CoGaIrY₂ (Imm2) / ML-r²SCAN / bulk over shear modulus: 2.77